ML-r²SCAN+rVV10 predicts that Pt3BBi [C2/m] has a shear modulus of 33.0 GPa.

ML-r²SCAN+rVV10 gives Mg6Ca2SrS9 [I-42d] a hole mass of 1.99 m_e.

ML-r²SCAN predicts that Ba2Zr4La2N9 [P1] has a bulk modulus of 123 GPa.

ML-r²SCAN+rVV10 gives amorphous Si61C39 oxynitride with 15% N (remark: a learned potential made the glass) a Young's modulus of 65 GPa.

ML-r²SCAN+rVV10 predicts that CoSbO4 [Iba2] has a shear modulus of 85 GPa.

ML-r²SCAN and r²SCAN+rVV10 predicts that rubidium germanium chloride (RbGeCl3) [Pmmn] has an electronic permittivity of 3.33.

ML-r²SCAN gives MoNi3 on ZnO(000-1) an interface energy of 1.97 J/m².

ML-r²SCAN gives the a-SiO2/a-HfO2 heterostructure with a ternary oxide interlayer of 75 cation% Al and 25 cation% Ta (remark: a learned potential made the glass; this method failed a lab check; the HfO2 is largely crystalline) a threshold shift of 0.147 V.